Compound  Symmetry  Method  mh* [m0]
Ca3Ba3Ge2Br2Cl2  C2/c, monoclinic  ML-r2SCAN+rVV10  1.41
CaRbPO4  P21/m, monoclinic  ML-r2SCAN  7.3
Ga2RbP5O16  Pc, monoclinic  ML-r2SCAN  12.0
ScRaLiBr6  P-31c, trigonal  ML-r2SCAN  3.4
YAgSnS3  Pnma  ML-r2SCAN  0.94
Cu2LuNaF8  I422, tetragonal  ML-r2SCAN  29.6
Rb6Re2SbI4Br13  I4mm  ML-r2SCAN+rVV10  3.23
UF4·3H2O  P-1, triclinic  ML-r2SCAN+rVV10  37
TaBiTe4  Pbcn, orthorhombic  ML-r2SCAN  0.57
Ag2H2P2O7  Fddd, orthorhombic  ML-r2SCAN  7.3
Rb5IBr4  Immm  ML-r2SCAN+rVV10  2.47
LiRb3O2  P-4m2, tetragonal  ML-r2SCAN  5.4